Approximate values from a learned model (not calculations).

FrNbF3(11-20) surface in R-3c, No. 167 by ML-r2SCAN+rVV10 => surface energy 0.40 J/m²
Cu4SnGe in P-6m2, (10-12) surface by ML-r²SCAN => surface energy 0.85 J/m²